Surrogate-model predictions

1. 4H-SiC (P63mc), In_Si substitutional defect next to substitutional Cu on the C site: estimated HSE06 (remark: shallow levels aren't counted) ε(-2/-3) above the valence band maximum 2.78 eV